At the ML-r2SCAN level, hexagonal Ba3In2TeO9 in P63mc, No. 186 shows an ε_inf of 4.06.

At the ML-HSE06 level, orthorhombic Ba2Al8GaSb5P4 in Pnn2, No. 34 shows an ε_inf of 10.0.

At the ML-r2SCAN level, La4SnMo2O13 in Ama2 shows an optical dielectric constant calculated with r2SCAN of 4.74.

At the ML-HSE06 level, tetragonal KNa2NiO2 in I4mm, No. 107 shows an ε_inf of 3.03.

According to ML-r2SCAN, Na6GdTl3Te6 in P-1 has an optical dielectric constant calculated with r2SCAN of 6.68.

At the ML-HSE06 level, Nd2MgSiO6 in P21/c shows an ε_inf of 3.91.

At the ML-HSE06 level, K2Ca10H12SeN10 in C2/c shows an ε_inf of 3.56.

At the ML-r2SCAN level, tetragonal KAlSe2 in I4/mcm, No. 140 shows an optical dielectric constant calculated with r2SCAN of 4.34.

At the ML-HSE06 level, orthorhombic RbIn3O5 in Pnma, No. 62 shows an ε_inf of 3.64.

At the ML-r2SCAN level, monoclinic ZnAg2S2 in C2/m, No. 12 shows an optical dielectric constant calculated with r2SCAN of 6.89.

At the ML-r2SCAN+rVV10 and PBEsol+U level, Al(SH)S in Cmc21 shows an ε_inf of 4.96.

According to ML-r2SCAN+U and HSE06, monoclinic CaMn2AsO4 in C2, No. 5 has an ε_inf of 4.67.